RbLiMnTe2 (space group I-4m2, No. 119) by ML-r2SCAN+rVV10 shifted to the HSE06 gap => static refractive index n(0) 2.28
KC (space group I4_1/acd, No. 142) by ML-r2SCAN shifted to the HSE06 gap => static refractive index n(0) 1.63
CsNiV3O9 (space group R3, No. 146) by ML-r2SCAN+U shifted to the HSE06 gap => static refractive index n(0) 2.00
Y(HCO2)3 (space group R3m, No. 160) by ML-r2SCAN shifted to the HSE06 gap => static refractive index n(0) 1.70
C18H12CuIN6Se2 (space group P-1, No. 2) by ML-r2SCAN+rVV10 shifted to the HSE06 gap => static refractive index n(0) 2.00
Ba2NiF7 (space group Fmmm, No. 69) by ML-r2SCAN+U shifted to the HSE06 gap => static refractive index n(0) 1.596
KCeAgS3 (space group P2_1/m, No. 11) by ML-r2SCAN+rVV10 shifted to the HSE06 gap => static refractive index n(0) 2.48
YPoI (space group Pmmn, No. 59) by ML-r2SCAN+rVV10 shifted to the HSE06 gap => static refractive index n(0) 2.59
Ba2Sr2BeO5 (space group Cmcm) by ML-r2SCAN shifted to the HSE06 gap => static refractive index n(0) 1.87
RbAl(SeO4)2 (space group P-3, No. 147) by ML-r2SCAN shifted to the HSE06 gap => static refractive index n(0) 1.65
SnMn4O8 (space group P-1) by ML-r2SCAN+U shifted to the HSE06 gap => static refractive index n(0) 2.20
KCd2Mg2As2P (space group R-3m, No. 166) by ML-r2SCAN shifted to the HSE06 gap => static refractive index n(0) 2.90
Sr2ZnCd3SnSe2S6 (space group Ama2) by ML-r2SCAN shifted to the HSE06 gap => static refractive index n(0) 2.34
BiInHf2O8 (space group P2) by ML-r2SCAN+U shifted to the HSE06 gap => static refractive index n(0) 2.10
MnPa6Cl15 (space group P-1, No. 2) by ML-r2SCAN+U+rVV10 shifted to the HSE06 gap => static refractive index n(0) 2.74
SrBi2O(AsO3)2 (space group P6_3/m, No. 176) by ML-r2SCAN+rVV10 shifted to the HSE06 gap => static refractive index n(0) 2.07
Zn5V3O12F (space group P63/m) by ML-r2SCAN shifted to the HSE06 gap => static refractive index n(0) 2.00
C10H12Cl2O8S2 (space group P-1, No. 2) by ML-r2SCAN+rVV10 shifted to the HSE06 gap => static refractive index n(0) 1.72
Rb3Ag3Br2Cl3F (space group Cmcm, No. 63) by ML-r2SCAN+rVV10 shifted to the HSE06 gap => static refractive index n(0) 1.79
Ta2Ti5P6S21O8 (space group P-1, No. 2) by ML-r2SCAN shifted to the HSE06 gap => static refractive index n(0) 2.30
C11H8FNO (space group P-1, No. 2) by ML-r2SCAN+rVV10 shifted to the HSE06 gap => static refractive index n(0) 1.84
K2AgVSe4 (space group Fddd, No. 70) by ML-r2SCAN+rVV10 shifted to the HSE06 gap => static refractive index n(0) 2.45
CsSr2SbO5 (space group Immm) by ML-r2SCAN shifted to the HSE06 gap => static refractive index n(0) 1.84
ScUNbO6 (space group P-31c, No. 163) by ML-r2SCAN+U shifted to the HSE06 gap => static refractive index n(0) 2.23